formula, space group, system, functional, remark, result
Ru(0001) on MgGa2O4(001), -, -, ML-r2SCAN+rVV10, this method failed a lab check, ideal work of separation (W_sep) 1.17 J/m2
BaBeS2, P3_121, -, ML-HSE06, -, static εr 10.3
AgAlTe2(110)/cubic GeTe(100) junction, -, -, ML-r2SCAN+rVV10 with HSE06 band edges, -, ΔEv (film relative to the substrate) -0.79 eV
Si10H13Cl2N3O4, P-1, -, ML-r2SCAN+rVV10, -, ΔEf -0.75 eV atom⁻¹
amorphous Hf52Sn48 oxide, -, -, ML-r2SCAN+rVV10, a learned potential made the glass, Young's modulus 138 GPa
Sr2BiAmO6, P2_1/c, O_Bi, ML-r2SCAN with HSE06 band edges, further charges may be stable, (0/1−) CTL above the VBM 0.83 eV
Ge52As9Te29Se10 glass, -, -, ML-r2SCAN+rVV10, a learned potential made the glass, Young's modulus 35.3 GPa
MoAlGe, Fdd2, -, ML-r²SCAN, -, average linear thermal expansivity at T = 300 K 8.8 10⁻⁶/K
C20H11ClN2O2, P-1, "(010) surface, from the bulk band edges", ML-r2SCAN+rVV10, -, ionization potential (IP) 5.33 eV
Ta2V2BiSbTe12, P3, -, ML-r2SCAN+rVV10, -, ΔEf -0.34 eV atom⁻¹
Nb3Cd2P, P4132, (110) surface, ML-RPBE, -, DFT-RPBE OH adsorption energy -1.46 eV
FePd2F8, C2/m, -, ML-HSE06, -, estimated band gap 0.43 eV
MgNi4As3, P4/mmm, -, ML-r²SCAN, -, estimated band gap 0.00 eV
Cu2(SO3)F2, P1, at 300 K, ML-r²SCAN, -, lattice thermal conductivity κ_pure of isotopically pure material 0.98 W/m-K
Au (gold), -, dilute limit of Ni doping, ML-r²SCAN, -, solution energy relative to the elemental solute 0.54 eV
MnAlGa3CuPd3, Immm, -, ML-r²SCAN, -, estimated band gap 0.00 eV
ThSi, Pnma, (101) surface, ML-r2SCAN+rVV10, -, electron work function 3.13 eV
LaCu2Zn4, I4/mmm, -, ML-r²SCAN, -, plasma frequency ωp 4.66 eV
Eu2RuH6, Fm-3m, -, ML-r²SCAN, -, "average lattice thermal conductivity κL at 300 K without isotope scattering (Boltzmann transport equation, r2SCAN) 10.7 W/m-K"
Cu5Au4Zn2, P2/m, -, ML-PBEsol + spin-orbit coupling, -, intrinsic resistivity at 300 K 7.5 micro-ohm cm
Ba5Li3In3Se15, P-1, -, ML-r²SCAN, -, hole effective mass mh* 2.44 mₑ
PdH2Mo4O14, P2_1/c, -, ML-r2SCAN+rVV10 and HSE06, -, static εr 9.6
Li2CaLa4Br14, I4/mmm, -, ML-HSE06, -, ΔEf -2.09 eV atom⁻¹
Ca3BiN, P63/mmc, "Bi and Ca on each other's sites, charge: 0", ML-r²SCAN, -, site-exchange energy for two neighboring atoms 6.64 eV
BaMg2P2(0001)/Ca2Si(001) junction, -, -, ML-r2SCAN+rVV10 with HSE06 band edges, -, ΔEv (film relative to the substrate) -1.36 eV
B0.48Si0.47Zr0.05O0.621N0.759 glass, -, -, ML-r2SCAN+rVV10, a learned potential made the glass, volumetric mass density 2.56 g/cm³
Pb4Sn11WTe16, Cm, -, ML-r2SCAN+rVV10, -, modulus of rigidity 20.2 GPa
Fe3Ni4Pd, Pmma, -, ML-r²SCAN, -, plasma frequency ωp 5.63 eV
YGa2(10-11)/CuGaTe2(110), -, -, ML-r2SCAN+rVV10 with HSE06 band edges, this method failed a lab check, Schottky barrier Φn 0.61 eV
Rb3Sc2Br9, R-3c, "(11-20) surface, from the bulk band edges", ML-r2SCAN+rVV10, -, ionization potential (IP) 6.21 eV
SbOF3, P2_12_12_1, -, ML-r2SCAN+U, -, hole effective mass mh* 9.1 mₑ
Au3Fe, Pmmn, (112) surface, ML-PBEsol, -, electron work function 5.07 eV